Estimated by a model fitted to DFT

The Lu_Hf–Cr_i complex in monoclinic hafnium dioxide in #14 was studied in ML-HSE06, where its binding energy for neutral pair from neutral constituents (positive means attraction) equals 3.72 eV.